Predictions of a model fitted to DFT for real and hypothetical materials

* NiAl (110) in contact with B-terminated AlB₂ (0001): ML-r2SCAN+rVV10 (remark: this method failed a lab check) W_sep 3.1 J/m^2
* Na (110) in contact with TaB (101): ML-r2SCAN+rVV10 (remark: this method failed a lab check) W_sep 1.3 J/m^2
* Pt₃Sn (111) in contact with SrF₂ (110): ML-r2SCAN+rVV10 (remark: this method failed a lab check) W_sep 0.5 J/m^2
* TiN(001) on Nb2O5(111) (B-type pentoxide structure): ML-r2SCAN+rVV10 (remark: this method failed a lab check) W_sep 1.4 J/m^2
* Pt(111) on B2O3(01−11) (trigonal boria structure): ML-r2SCAN+rVV10 (remark: this method failed a lab check) W_sep 0.4 J/m^2
* Tl (0001) in contact with LaInO₃ (100): ML-r2SCAN+rVV10 (remark: this method failed a lab check) W_sep 0.7 J/m^2
* Fe (110) in contact with Al-terminated V₂AlC (0001): ML-r2SCAN+rVV10 (remark: this method failed a lab check) W_sep 4.1 J/m^2
* CoAl(110) on VB(101) (CrB structure): ML-r2SCAN+rVV10 (remark: this method failed a lab check) W_sep 4.1 J/m^2